Surrogate-model predictions for materials that may not exist.

When the (10-10) surface of Ru3S [R-3c] is calculated with ML-r²SCAN, the surface energy is 1.3 J/m2.